Values estimated by a neural network for materials that may not exist (not calculations)

Li2SbO3 in P-1 | ML-hybrid DFT (HSE06) | estimated band gap: 3.55 eV
CrGeS4 in #12 | ML-hybrid DFT (HSE06) | estimated band gap: 0.00 eV